Estimates, from a fitted model

For each compound: ML-estimated hardness [GPa]; ML-estimated Young's modulus [GPa]
CsSiB5Br2O13 5.7 59
Ta0.75V0.25O (Fm-3m) 13.5 284
tantalum nickel carbide TaNiC2 15.3 343
TeScSe 2.24 69
NdSiIr3 7.9 208
Sr2Li2Ge9N14 13.1 191
Ti0.4Zr0.6B2 23.2 539
cobalt chromium iodide Co4CrI (#191) 3.52 106
CaBZr2 3.50 71
Si3N5 38.2 541
silver lithium fluoride Ag0.2Li0.8F 1.22 72
indium boride InB4 15.2 231
intermetallic LaNi4 4.52 140
titanium rhenium carbide Ti3ReC2 11.8 336
sodium rhenium selenide Na4Re6Se11 1.82 48.3
niobium germanide Nb17Ge31 8.7 288
intermetallic YbHf2In2 2.92 107
InSbO4 10.0 229
Mn2.66Si0.1Rh4.9B2 6.4 224
iron nickel phosphide Fe0.98Ni0.02P 7.9 313
B0.58Rh5Si1.42V2.66 8.9 277
vanadium bismuth sulfide VBiS 2.27 73
SiNiO3 9.7 200
Cl3Hf2 3.31 59